# Values estimated by a neural network for real and hypothetical materials

ML-r²SCAN+rVV10 run on film of Pt3Sn(111) on RuSi(110) (remark: this method failed a lab check) finished: W_sep = 3.31 J/m2